C8H20N2NiS6 in P21/c / ML-r2SCAN+rVV10 / hole mass 7.2 m_e
C6 Ca10 O24 Te1 in P-3, No. 147 / ML-r2SCAN / hole mass 18.1 m_e
GaZrBr5 in C2/c / ML-r2SCAN+rVV10 / hole mass 1.39 m_e
O6 P2 Pu1 in P42/m, No. 84 / ML-r2SCAN+rVV10 / hole mass 20.7 m_e